# Neural-network predictions for real and hypothetical materials

With ML-r²SCAN+rVV10, we obtain for a POI2F(210) slab (No. 62) an E_vac − E_VBM of 6.7 eV.

Calculations on melt-quenched amorphous Te-In-Se (21 at.% In and 18 at.% Se, balance Te) with ML-r²SCAN+rVV10 (remark: a learned potential made the glass) yield a density of 5.7 g/cc.

Calculations on Mn replacing Cu in Cu2CdGeTe2Se2 (No. 42) (growth conditions giving the lowest defect formation energy) with ML-r²SCAN+rVV10 with HSE06 band edges (remark: further charges may be stable) yield a formation energy (EF = Eg/2) of 0.5 eV.

With ML-HSE06, we obtain for C8H14O5 (No. 4) a predicted E_gap of 6.9 eV.

Calculations on ZrC (Fm-3m) with ML-PBEsol + spin-orbit coupling yield an electron-phonon resistivity at 300 K of 18 μΩ-cm.

Calculations on melt-quenched amorphous Y-Si-O (cation ratio Y:Si = 96:4) with ML-r²SCAN+rVV10 (remark: a learned potential made the glass) yield a Young's modulus of 111 GPa.

Calculations on a FeNiB(100) slab (No. 5) with ML-RPBE yield a ΔE_H (RPBE) of -0.4 eV.

With ML-PBEsol, we obtain for MnFeGe4 (R3) a predicted E_gap of 0.0 eV.

Calculations on ScMnPIr3 (No. 25) with ML-r2SCAN yield a bulk modulus B0 of 217 GPa.

With ML-r²SCAN+rVV10, we obtain for In2Te5 (No. 87) a hole effective mass of 0.5 m_0.

With ML-r²SCAN+rVV10 with HSE06 band edges, we obtain for monolayer WSSe (Se side down) on PdTe2 (remark: this method failed a lab check) an electron barrier height of 1.4 eV.

With ML-r²SCAN+rVV10, we obtain for an YScPbO5(10-1) slab (No. 4) an E_vac − E_VBM of 6.2 eV.

With ML-r2SCAN, we obtain for a-SiO2/a-HfO2 (oxide layer: 50% Gd + 50% Zr) (remark: a learned potential made the glass; this method failed a lab check; the HfO2 is largely crystalline) a ΔVth of -0.26 V.

Calculations on Zn replacing Sn in SnSe2 (No. 164) with ML-DD-RSH-CAM (remark: further charges may be stable) yield a (0/+) defect level above the top of the valence band of 0.4 eV.

With ML-HSE06 + spin-orbit coupling, we obtain for the interface of AlxGa1−xSb (x = 0.5) with InP1−xSbx (x = 0.4375), strained to InP (001) (remark: this method failed a lab check) a valence band offset (Al0.5Ga0.5Sb relative to InP0.5625Sb0.4375) of 0.2 eV.

With ML-r²SCAN+rVV10, we obtain for Ba3Au3Mg (C2/m) a shear modulus μ of 12 GPa.